Estimates for ideal, clean interfaces

ML-estimated r2SCAN+rVV10 run on P4/nmm ZrSiS(001) grown on Pnma NdBO3(101) (remark: this method failed a lab check: work of separation) finished: ideal work of separation (W_sep) = 0.53 J/m^2